Within ML-DFT (r2SCAN), Na2MgSnSi4O12 [C2] is found to have an effective mass (holes) of 6.1 m_0.